## YTaO4 [I41/amd], (110) surface, from the bulk band edges
ML-DFT (r2SCAN) results
ionization potential: 8.12 eV

## monoclinic HfZrZn2N4(10-1) [C2/m], from the bulk band edges
ML-DFT (r2SCAN) results
ionization potential: 4.47 eV

## monoclinic gadolinium hafnate (Gd2Hf2O7) [C2/m], (100)-oriented surface, from the bulk band edges
ML-DFT (r2SCAN) results
ionization potential: 6.12 eV

## monoclinic RaCaCuO3(11-1) [C2/m], from the bulk band edges
ML-DFT (r2SCAN) results
ionization potential: 3.17 eV

## cubic Li2AgSb(111) [F-43m], from the bulk band edges
ML-hybrid DFT (HSE06) results
ionization potential: 2.90 eV

## monoclinic Sr4Ta2O9(10-3) [P21/c], from the bulk band edges
ML-DFT (r2SCAN) results
ionization potential: 5.78 eV

## β-beryllium monoxide(001), from the bulk band edges
ML-hybrid DFT (HSE06) results
ionization potential: 8.19 eV

## orthorhombic MnGeTe2(210) [Pmn21], from the bulk band edges
ML-hybrid DFT (HSE06) results
ionization potential: 4.99 eV

## tetragonal Ba3Tc2O7(101) [I4/mmm], from the bulk band edges
ML-hybrid DFT (HSE06) results
ionization potential: 3.57 eV

## rhombohedral ZnAlSbTe(10-17) [R3m], from the bulk band edges
ML-hybrid DFT (HSE06) results
ionization potential: 5.33 eV

## orthorhombic CaCuF4(110) [Cmc21], from the bulk band edges
ML-hybrid DFT (HSE06) results
ionization potential: 7.85 eV

## monoclinic FeN2F2(100) [C2/m], from the bulk band edges
ML-hybrid DFT (HSE06) results
ionization potential: 6.42 eV

## orthorhombic CdMgO2(010) [Pna21], from the bulk band edges
ML-DFT (r2SCAN) results
ionization potential: 6.17 eV

## tetragonal BaSb2O4(110) [P42/mbc], from the bulk band edges
ML-hybrid DFT (HSE06) results
ionization potential: 5.60 eV

## orthorhombic CoC4N2H4Cl2(010) [Cmmm], from the bulk band edges
ML-hybrid DFT (HSE06) results
ionization potential: 6.84 eV

## monoclinic Sr3Ge4P6(100) [P21/m], from the bulk band edges
ML-r2SCAN+rVV10 results
ionization potential: 3.68 eV

## monoclinic indium oxide chloride (InOCl) [P21/c], (100)-oriented surface, from the bulk band edges
ML-DFT (r2SCAN) results
ionization potential: 8.18 eV

## Sr2MgTeO6 [Cm], (010) surface, from the bulk band edges
ML-hybrid DFT (HSE06) results
ionization potential: 7.52 eV

## Ba2La2O2Se3 [C2/m], (001) surface, from the bulk band edges
ML-hybrid DFT (HSE06) results
ionization potential: 4.87 eV

## tetragonal CsFr2SiF7(100) [P4/mbm], from the bulk band edges
ML-hybrid DFT (HSE06) results
ionization potential: 6.77 eV

## triclinic NiIn2Se4(1-10) [P1], from the bulk band edges
ML-hybrid DFT (HSE06) results
ionization potential: 6.16 eV

## hexagonal FrAs4O6(N3) [P6/mmm], (10-10)-oriented surface, from the bulk band edges
ML-hybrid DFT (HSE06) results
ionization potential: 5.53 eV

## Co3(BSe3)2 [Pnnm], (001) surface, from the bulk band edges
ML-hybrid DFT (HSE06) results
ionization potential: 5.77 eV

## triclinic KAsBrF3(-112) [P-1], from the bulk band edges
ML-DFT (r2SCAN) results
ionization potential: 6.72 eV